{"formula": "P4/mbm Hf3Ge2(100) on Pnnm In4Se3(100)", "xc": "ML-r²SCAN+rVV10 with HSE06 band edges", "remark": "this method failed a lab check", "electron barrier height [eV]": 0.01}
{"formula": "hexagonal zirconium(0001)/tetragonal cadmium diarsenide (110)", "xc": "ML-r²SCAN+rVV10 with HSE06 band edges", "remark": "this method failed a lab check", "electron barrier height [eV]": 0.15}
{"formula": "orthorhombic Ir3Si4(100)/cubic germanium(110), lattice match 4", "xc": "ML-r²SCAN+rVV10 with HSE06 band edges", "remark": "this method failed a lab check", "electron barrier height [eV]": 0.76}
{"formula": "tetragonal TiGa3(112)/tetragonal Sr2ZnN2(001)", "xc": "ML-r²SCAN+rVV10 with HSE06 band edges", "remark": "this method failed a lab check", "electron barrier height [eV]": 0.49}
{"formula": "cubic cobalt monosilicide (111)/hexagonal molybdenum ditelluride (0001)", "xc": "ML-r²SCAN+rVV10 with HSE06 band edges", "remark": "this method failed a lab check", "electron barrier height [eV]": 0.42}
{"formula": "CsCl-type NdCd(111)/rhombohedral alumina(0001)", "xc": "ML-r²SCAN+rVV10 with HSE06 band edges", "remark": "this method failed a lab check; 4f levels left out", "electron barrier height [eV]": 3.04}
{"formula": "Fm-3m Al(111) on F-43m GaAs(110)", "xc": "ML-r²SCAN+rVV10 with HSE06 band edges", "remark": "this method failed a lab check", "electron barrier height [eV]": 0.70}
{"formula": "Fm-3m NbC(100) on P63/mmc BN(0001)", "xc": "ML-r²SCAN+rVV10 with HSE06 band edges", "remark": "this method failed a lab check", "electron barrier height [eV]": 1.96}
{"formula": "tetragonal Hf3Te2(001)/cubic zinc sulfide (110)", "xc": "ML-r²SCAN+rVV10 with HSE06 band edges", "remark": "this method failed a lab check", "electron barrier height [eV]": 1.00}
{"formula": "cubic niobium nitride (100)/tetragonal terbium oxytelluride (102)", "xc": "ML-r²SCAN+rVV10 with HSE06 band edges", "remark": "this method failed a lab check; 4f levels left out", "electron barrier height [eV]": 0.43}
{"formula": "monoclinic Ni3Sn4(20-1)/double perovskite tricalcium tungstate (010), lattice match 3", "xc": "ML-r²SCAN+rVV10 with HSE06 band edges", "remark": "this method failed a lab check", "electron barrier height [eV]": 0.73}
{"formula": "P4/nmm TaMoN(001) on Cmce P(010)", "xc": "ML-r²SCAN+rVV10 with HSE06 band edges", "remark": "this method failed a lab check", "electron barrier height [eV]": 0.17}
{"formula": "hexagonal ruthenium(10-10)/antifluorite potassium telluride (111)", "xc": "ML-r²SCAN+rVV10 with HSE06 band edges", "remark": "this method failed a lab check", "electron barrier height [eV]": 0.05}
{"formula": "orthorhombic Ta3S2(010)/monoclinic tantalum pentoxide (100)", "xc": "ML-r²SCAN+rVV10 with HSE06 band edges", "remark": "this method failed a lab check", "electron barrier height [eV]": 0.91}
{"formula": "cubic HfW2(110)/tetragonal Ga2AsP(100) [zincblende (110)]", "xc": "ML-r²SCAN+rVV10 with HSE06 band edges", "remark": "this method failed a lab check", "electron barrier height [eV]": 0.90}
{"formula": "orthorhombic AuSn4(010)/tetragonal potassium tetrachloropalladate(II) (001)", "xc": "ML-r²SCAN+rVV10 with HSE06 band edges", "remark": "this method failed a lab check", "electron barrier height [eV]": 1.17}